## glassy aluminum silicon barium boron oxynitride (Si/(Al+Si+Ba+B) = 0.34, Ba/(Al+Si+Ba+B) = 0.09, B/(Al+Si+Ba+B) = 0.09, N/(N+O) = 0.78)
ML-DFT (r2SCAN) results
remark: a learned potential made the glass
static k value: 10

## La8Al15Ru3Pt4(2 0 -1) slab (No. 11)
ML-DFT (r2SCAN) results
r²SCAN adsorption energy of C: 1.9 eV